Rough figures, taken from calculations and perturbed at random

With approximate HSE06, we obtain for Si vacancy in zinc-blende SiGe (F-43m) (an ordered alloy) a transition level below conduction band (-1/-2) of 0.8 eV.
With approximate HSE06, we obtain for the vacancy-N pair (V(Al)–N(O)) in rhombohedral LaAlO3 a binding energy (positive if they attract) (Fermi level at the conduction band's bottom) of -1.06 eV.
Calculations on La on Hf's site next to Sc on Hf's site in HfO2 (Pca21) with approximate HSE06 (remark: the host may rearrange around La_Hf–Sc_Hf(+2); the host may rearrange around La_Hf(+1); the host may rearrange around Sc_Hf(+1)) yield a binding energy (positive if they attract) (La_Hf(+1) + Sc_Hf(+1) → La_Hf–Sc_Hf(+2)) of 0.96 eV.
Calculations on the N-Ga pair (N(O)–Ga(Al)) in theta-Al2O3 (C2/m) with approximate HSE06 yield a binding energy (positive if they attract) (Ga_Al(0) + N_O(0) → Ga_Al–N_O(0)) of 0.13 eV.
Calculations on the vacancy-Al pair (V(O)–Al(Hf)) in HfZrO4 (Pc) (an ordered alloy) with approximate HSE06 yield a binding energy (positive if they attract) (Al_Hf(-1) + v_O(0) → Al_Hf–v_O(-1)) of 0.49 eV.
Calculations on the vacancy-S pair (V(Ga)–S(O)) in β-Ga2O3 with approximate HSE06 (remark: S_O–v_Ga can rearrange into a lower defect) yield a transition level below conduction band (-1/-3) of 1.35 eV.
Calculations on the Si-Hf pair (Si(Ga)–Hf(In)) in InGaZnO4 (P2/m) (an ordered alloy) with approximate HSE06 yield a binding energy (positive if they attract) (Hf_In(+1) + Si_Ga(+1) → Hf_In–Si_Ga(+2)) of -0.47 eV.
Calculations on the H-Zr pair (H(i)–Zr(Sc)) in cubic Sc2O3 (Ia-3) with approximate HSE06 yield a binding energy (positive if they attract) (Zr_Sc(-1) + H_i(-1) → Zr_Sc–H_i(-2)) of 0.11 eV.
With approximate r²SCAN, we obtain for Zr migration by the vacancy mechanism in Ni (Fm-3m) (fcc, on Ni's site, paired with a vacancy of Ni) a migration barrier (in all three dimensions) of 1.11 eV.
With approximate HSE06, we obtain for the Re-Cl pair (Re(Mo)–Cl(S)) in 2H-MoS2 (P6_3/mmc) (remark: the donor level of Re_Mo is probably too deep) a binding energy (positive if they attract) (Cl_S(+1) + Re_Mo(+1) → Cl_S–Re_Mo(+2)) of -0.61 eV.
With approximate HSE06, we obtain for the H-N pair (H(i)–N(O)) in rutile GeO2 (P4_2/mnm) (remark: N_O–H_i(+4) may not be converged) a binding energy (positive if they attract) (N_O(+3) + H_i(+1) → N_O–H_i(+4)) of -0.62 eV.
Calculations on a Ca dopant on a Sn site in tetragonal rutile SnO2 with approximate HSE06 yield a transition level above valence band (-1/-2) of 1.74 eV.
Calculations on the vacancy-P pair (V(Zr)–P(Si)) in zircon-type ZrSiO4 with approximate HSE06 (remark: the host may rearrange around P_Si–v_Zr(+2); a lower state of P_Si–v_Zr(+2) may be missing; P_Si–v_Zr can rearrange into a lower defect; the host may rearrange around v_Zr(+1); a lower state of v_Zr(+1) may be missing) yield a binding energy (positive if they attract) (Fermi level at the valence band's top) of 0.74 eV.
Calculations on diffusion of interstitial Sb in Ge (+1 charge state) with approximate r²SCAN yield a migration barrier (in all three dimensions) of 1.1 eV.
With approximate HSE06, we obtain for As on Si's site next to Sb on Si's site in diamond cubic Si (Fd-3m) a transition level above valence band (+2/+1) of 0.91 eV.
Calculations on the F-Nb pair (F(i)–Nb(Zr)) in monoclinic ZrO2 with approximate HSE06 (remark: Nb_Zr–F_i can rearrange into a lower defect; the host may rearrange around F_i(0); F_i can rearrange into a lower defect) yield a binding energy (positive if they attract) (Nb_Zr(+1) + F_i(0) → Nb_Zr–F_i(+1)) of -0.1 eV.
Calculations on Si migration by the vacancy mechanism in BAs (F-43m) (zinc-blende, on B's site, paired with a vacancy of B, charge -2) with approximate HSE06 yield a migration barrier (in all three dimensions) of 3.54 eV.
Calculations on Al migration by the interstitial mechanism in SiC (F-43m) (3C, charge +3) with approximate HSE06 yield a migration barrier (in all three dimensions) of 3.02 eV.
Calculations on diffusion of interstitial Ar in tetragonal SnO (neutral) with approximate r²SCAN (remark: The lowest form's or the saddle's largest moves, in the smaller cell and then in HSE06, add up to over 0.8 Å, so HSE06's value is less sure) yield a migration barrier (within the (0 0 1) plane) of 0.12 eV.
Calculations on Y on Ca's site next to a vacancy of F in CaF2 (Fm-3m) with approximate HSE06 (remark: at or just beyond a band edge in HSE06) yield a transition level above valence band (-1/-2) of 9.81 eV.
With approximate HSE06, we obtain for F on O's site next to F on O's site in anatase TiO2 (I41/amd) a binding energy (positive if they attract) (between neutral defects) of -0.02 eV.
Calculations on diffusion of interstitial He in rock-salt TiC with approximate r²SCAN yield a migration barrier (in all three dimensions) of 0.48 eV.
With approximate HSE06, we obtain for the N-Cu pair (N(O)–Cu(Zn)) in ZnO a transition level above valence band (+2/0) of 0.27 eV.
Calculations on Ga migration by the vacancy mechanism in Y2O3 (Ia-3) (bixbyite, on Y's site, paired with a vacancy of Y, charge -3) with approximate r²SCAN yield a migration barrier (in all three dimensions) of 2.55 eV.